Cd2V4MgGeO12 (-131) (P-1) / ML-RPBE / ΔE_S (RPBE) -0.5 eV
A15 PtTa3 (110) / ML-RPBE / OH adsorption energy using the revised PBE functional of Hammer, Hansen and Nørskov -1.8 eV
Ga9AlSc7Hf6 (111) (Pm-3m) / ML-r2SCAN / adsorption energy E_ads of H at the r2SCAN level -1.3 eV
PuBi24Pb3Te24S4 (21-34) (R3m) / ML-RPBE / CO adsorption energy using the revised PBE functional of Hammer, Hansen and Nørskov -0.2 eV
ZnGeBiAs (10-17) (R3m) / ML-RPBE / ΔE_O (RPBE) 0.4 eV
Co3NiSi6Te6 (001) (P1) / ML-BEEF-vdW, on RPBE's structures / energy of adsorption E_ad of hydrogen at the BEEF-vdW level -0.2 eV
Ga6Cu6La (100) (Immm) / ML-RPBE / ΔE_S (RPBE) -1.7 eV
TaInCl3 (01-12) (R3) / ML-RPBE / ΔE_S (RPBE) -0.1 eV
HfMg2O4 (011) (Pbca) / ML-r2SCAN / adsorption energy E_ads of F at the r2SCAN level 0.4 eV
LaRh3Si2 (Imma), (001) surface / ML-RPBE / ΔE_S (RPBE) -2.1 eV
In3IrNi2Y3 (11-21) (P-62m) / ML-RPBE / ΔE_C (RPBE) 2.3 eV
Rh3Ag4 (C2/m), (001) surface / ML-r2SCAN / adsorption energy E_ads of N at the r2SCAN level 2.1 eV
Hf5Na4O12 (01-14) (P-3m1) / an ML model of the study of adsorption in HSE06 (starting from r2SCAN's structures) / adsorption energy E_ads of H2O calculated with the HSE06 hybrid functional -1.0 eV
W3S3I (100) (I41/a) / ML-BEEF-vdW, on RPBE's structures / energy of adsorption E_ad of oxygen at the BEEF-vdW level 0.4 eV
Al2Os3Nb (0001) (P-3m1) / an ML model of the study of adsorption in HSE06 (starting from r2SCAN's structures) / adsorption energy E_ads of S at the HSE06 level -2.1 eV
SnInLi5 (0001) (R3m) / ML-RPBE / ΔE_O (RPBE) -1.3 eV